ML-DFT-r2SCAN predicts that CsTiMo3Si8N16 [P-6m2] has a shear modulus G of 51 GPa.

ML-DFT-PBEsol predicts that Cr3Pt4 [Immm] has a shear modulus G of 129 GPa.

ML-DFT-r2SCAN gives Rh3Cu [C2/m] a shear modulus G of 124 GPa.

ML-DFT-r2SCAN predicts that Pt6Ni3Ge2Si [C2/c] has a shear modulus G of 59 GPa.

ML-r²SCAN+U predicts that Lu2V4W2S6O31 [I4_1/amd] has a shear modulus G of 51 GPa.

ML-DFT-r2SCAN gives ZnMnHo2 [P4mm] a shear modulus G of 36.5 GPa.

ML-DFT-r2SCAN gives Ba3MgIn3 [C2/m] a shear modulus G of 12.5 GPa.

ML-DFT-r2SCAN gives ZnNi13Pd2Ti4 [P4_2/m] a shear modulus G of 95 GPa.

ML-DFT-r2SCAN gives ScLaIn2 [Cmcm] a shear modulus G of 29.4 GPa.

ML-DFT-r2SCAN predicts that La4Ru3Rh3Au [Fm-3m] has a shear modulus G of 26.1 GPa.

ML-DFT-r2SCAN predicts that KZn4Sb3O12 [R3] has a shear modulus G of 51 GPa.

ML-DFT-r2SCAN predicts that ScY3Rh8 [R3m] has a shear modulus G of 68 GPa.

ML-DFT-r2SCAN predicts that Mg4Au2Ga3 [P-1] has a shear modulus G of 26.0 GPa.

ML-r²SCAN+rVV10 gives Mg2CdS3 [P-3m1] a shear modulus G of 49.0 GPa.

ML-DFT-r2SCAN predicts that Y3Au4Ga7 [Amm2] has a shear modulus G of 44.9 GPa.

ML-r²SCAN+rVV10 gives LaHfSbO6 [P2_1/m] a shear modulus G of 62 GPa.

ML-DFT-r2SCAN gives Rb2Ba4O5 [P-3m1] a shear modulus G of 19.7 GPa.

ML-DFT-r2SCAN predicts that Hf5Ge3 [C2/c] has a shear modulus G of 81 GPa.

ML-DFT-PBEsol gives Ta3Ni5B7 [P6_222] a shear modulus G of 154 GPa.

ML-DFT-r2SCAN predicts that LiNbO3 [C2/c] has a shear modulus G of 30.6 GPa.

ML-DFT-r2SCAN predicts that Ca2Nb3VN6 [P1] has a shear modulus G of 152 GPa.

ML-DFT-r2SCAN gives Al2Ga6Fe4B3 [R-3m] a shear modulus G of 75 GPa.

ML-r²SCAN+rVV10 predicts that Sc5PSe5 [C2/m] has a shear modulus G of 54 GPa.

ML-r²SCAN+rVV10 gives La2Cu2Al [Immm] a shear modulus G of 19.1 GPa.